Approximate values: calculated results with some random noise added.

With the approximate hybrid DFT (HSE06) functional, the binding energy of the complex ((Hf_Y–Zr_Y)′ from Hf_Y× + Zr_Y′, positive if bound) for Hf on Y's site next to Zr on Y's site in cubic Y2O3 (Ia-3) works out to about 0.17 eV.
For the binding energy of the complex (EF at the VBM, positive if bound) for S on N's site next to a vacancy of Ga in wurtzite GaN (P63mc) (remark: S_N–v_Ga can rearrange into a lower defect), the approximate hybrid DFT (HSE06) value is about 1.5 eV.
Based on approximate hybrid DFT (HSE06), the binding energy of the complex ((Cl_S–Re_Mo)× from Cl_S× + Re_Mo×, positive if bound) for Cl on S's site next to Re on Mo's site in 2H-MoS2 (P63/mmc) (remark: the donor level of Re_Mo is probably too deep) is estimated at 0.33 eV.
For Zn on the Ga site next to N substituting for O (Zn_Ga–N_O) in InGaZnO₄ (IGZO) (P2/m, an ordered alloy), the binding energy of the complex ((N_O–Zn_Ga)′ from N_O× + Zn_Ga′, positive if bound) expected from approximate hybrid DFT (HSE06) is about -0.40 eV.
Note on Nb substituting for Zr next to N substituting for O (Nb_Zr–N_O) in monoclinic zirconia (P2₁/c): binding energy of the complex ((N_O–Nb_Zr)′ from N_O′ + Nb_Zr×, positive if bound) with approximate hybrid DFT (HSE06) is about 0.6 eV.
Using approximate hybrid DFT (HSE06), we find that the binding energy of the complex ((Be_Ga–Li_Ga)•• from Be_Ga• + Li_Ga•, positive if bound) for Be on Ga's site next to Li on Ga's site in β-Ga2O3 (C2/m) (remark: the host may rearrange around Be_Ga–Li_Ga(+2)) is about 0.5 eV.
Approximate DFT (r2SCAN) | N substituting for O next to Li substituting for Mg (N_O–Li_Mg) in MgO (magnesium oxide) | binding energy of the complex ((Li_Mg–N_O)′ from Li_Mg′ + N_O×, positive if bound) | about -0.23 eV
System: a missing Zn atom next to Ag substituting for Zn (v_Zn–Ag_Zn) in ZnO (zinc oxide); functional: approximate hybrid DFT (HSE06); binding energy of the complex ((Ag_Zn–v_Zn)′′ from Ag_Zn× + v_Zn′′, positive if bound): 0.33 eV.
Estimated binding energy of the complex (Fermi level at the host's own trapped hole's level, positive if bound) for N substituting for O next to C substituting for O (N_O–C_O) in HfZrO₄ (HZO) (Pc, an ordered alloy) (remark: the host may rearrange around C_O–N_O(+7); C_O–N_O(+7) may not be converged; the host may rearrange around C_O(+6); C_O(+6) may not be converged; the host may rearrange around N_O(+7); N_O(+7) may not be converged; a level of C_O–N_O may be missing) (approximate hybrid DFT (HSE06)): -3.70 eV.
If approximate hybrid DFT (HSE06) is used for a H interstitial defect next to Ti substituting for Ga (Hᵢ–Ti_Ga) in monoclinic gallium oxide, the resulting binding energy of the complex (EF at the CBM, positive if bound) is about 0.1 eV.
Approximate hybrid DFT (HSE06) predicts the binding energy of the complex ((S_O–Hᵢ)••• from S_O•• + Hᵢ•, positive if bound) for a H interstitial defect next to S substituting for O (Hᵢ–S_O) in β-gallium oxide (C2/m) to be -0.49 eV.
Modelling Zr substituting for Al next to Zn substituting for Al (Zr_Al–Zn_Al) in AlN (aluminum nitride) with approximate hybrid DFT (HSE06), one finds that the binding energy of the complex ((Zn_Al–Zr_Al)• from Zn_Al× + Zr_Al•, positive if bound) is about 0.1 eV.
The binding energy of the complex (EF at midgap, positive if bound) that approximate hybrid DFT (HSE06) assigns to Sn on Ga's site next to interstitial H in wurtzite GaN (P63mc) is -1.2 eV.
If approximate PBE0 is used for a missing N atom next to P substituting for Si (v_N–P_Si) in beta-silicon nitride (remark: P_Si–v_N can rearrange into a lower defect), the resulting binding energy of the complex ((P_Si–v_N)× from P_Si• + v_N′, positive if bound) is about 2.4 eV.
